Predictions of a model fitted to DFT for known or invented materials (not calculations).

## Ba4Te9O26 [Fmm2]
ML-DFT-r2SCAN results
estimated volume deformation potential of the minimum direct band gap: -1.60 eV

## ZrHf3Si4 [Pmm2]
ML-r2SCAN+rVV10 results
density of states at the Fermi level: 0.215 per eV per atom